Crystal	Symmetry	Case	Functional	Remark	Result
hexagonal CdS(10-10) with an anti-PbCl2-type Cs2S(101) overlayer	-	-	ML-r2SCAN+rVV10 with HSE06 band edges	-	valence offset (film less substrate) 0.95 eV
1L-MoSi2N4/Sb(01-12)	-	-	ML-r2SCAN+rVV10 with HSE06 band edges	this method failed a lab check	electron barrier 0.47 eV
amorphous Ge40Si11Sb10Se22S17 (at.%)	-	-	ML-r2SCAN+D3	a learned potential made the glass	formation energy -0.11 eV/atom
In(101) on a rock salt-structured LiCl(110) substrate	-	-	ML-r2SCAN+rVV10	this method failed a lab check	work of separation 0.30 J/m²
Cl8 Li6 Zn1	Fm-3m, no. 225	-	ML-HSE06	-	estimated band gap 6.09 eV
amorphous (Al2O3)0.45(GeO2)0.45(Bi2O3)0.101	-	-	ML-r2SCAN with HSE06's shift	a learned potential made the glass; this method failed a lab check	estimated Tauc gap 4.61 eV
Ge2 La1 Sb4	P4_2/mnm, no. 136	-	ML-r2SCAN	-	plasma frequency 3.39 eV
Ag1 Cu4 Nd1	F-43m, no. 216	(100) facet	ML-r2SCAN+rVV10	-	surface energy 1.62 J/m²
Ru2 Ta1	P2_1/m, no. 11	(100) facet	ML-r2SCAN+rVV10	-	surface energy 3.15 J/m²
CdZnTe2(001) covered by YRh2	-	-	ML-r2SCAN with HSE06 band edges	this method failed a lab check	electron barrier 0.43 eV
β-Al0.75In0.25GaO3/β-Al1.25In0.25Ga0.5O3 heterostructure, coherently strained to (001)-oriented β-AlIn0.5Ga0.5O3	-	-	an ML model of a dielectric-dependent hybrid+SOC	this method failed a lab check	hole barrier from the first layer into the second 0.20 eV
In0.9375Ga0.0625As/Al0.0625Ga0.9375As0.1875Sb0.8125 on ZnSe(001)	-	-	ML-HSE06+SOC	this method failed a lab check	electron barrier from the first layer into the second 0.81 eV